amorphous (ZrO₂)₀.₆₆₃(Nb₂O₅)₀.₁₂₄(HfO₂)₀.₁₄₆(TeO₂)₀.₀₆₇ | ML-r2SCAN+rVV10 (remark: a learned potential made the glass) | Young's modulus 119 GPa
amorphous (Al₂O₃)₀.₄(La₂O₃)₀.₃₃₉(CaO)₀.₂₆₁ | ML-r2SCAN+rVV10 (remark: a learned potential made the glass) | Young's modulus 90 GPa
amorphous (SrO)₀.₄₇₇(SiO₂)₀.₃₆(Al₂O₃)₀.₁₆₃ | ML-r2SCAN+rVV10 (remark: a learned potential made the glass) | Young's modulus 69 GPa
amorphous Al60C40 oxide | ML-r2SCAN+rVV10 (remark: a learned potential made the glass) | Young's modulus 98 GPa
amorphous Cu₂₁B₄₄N₃₅ | ML-r2SCAN (remark: a learned potential made the glass; the modulus is about 15% above a fully relaxed glass's) | Young's modulus 114 GPa
amorphous As37In13Ta12Se38 | ML-r2SCAN+rVV10 (remark: a learned potential made the glass) | Young's modulus 31.5 GPa
amorphous Ti63Zn37 oxide | ML-r2SCAN+rVV10 (remark: a learned potential made the glass) | Young's modulus 113 GPa
amorphous Hf62Si29B9 oxide | ML-r2SCAN+rVV10 (remark: a learned potential made the glass) | Young's modulus 107 GPa
amorphous (TeO₂)₀.₅₁(TiO₂)₀.₂₆(ZrO₂)₀.₂₃ | ML-r2SCAN+rVV10 (remark: a learned potential made the glass) | Young's modulus 66 GPa
amorphous ZrO₀.₉₅₉N₀.₆₉₄ | ML-r2SCAN+rVV10 (remark: a learned potential made the glass) | Young's modulus 151 GPa
Ba₆₃Co₂₄Ta₁₃ glass | ML-r2SCAN (remark: a learned potential made the glass; the modulus is about 15% above a fully relaxed glass's) | Young's modulus 18.4 GPa
amorphous (ZnO)₀.₅₇₃(GeO₂)₀.₃₈₅(In₂O₃)₀.₀₄₂ | ML-r2SCAN+rVV10 (remark: a learned potential made the glass) | Young's modulus 84 GPa
amorphous (Ta₂O₅)₀.₄₃(Ga₂O₃)₀.₃₆(P₂O₅)₀.₂₁ | ML-r2SCAN+rVV10 (remark: a learned potential made the glass) | Young's modulus 73 GPa
amorphous (SiO₂)₀.₇₄(HfO₂)₀.₂₆ | ML-r2SCAN+rVV10 (remark: a learned potential made the glass) | Young's modulus 71 GPa
amorphous Ge₂₇Sb₁₁Se₁₂S₅₀ | ML-r2SCAN+rVV10 (remark: a learned potential made the glass) | Young's modulus 20.4 GPa
amorphous (Ta₂O₅)₀.₈₃₅(BaO)₀.₁₆₅ | ML-r2SCAN+rVV10 (remark: a learned potential made the glass) | Young's modulus 85 GPa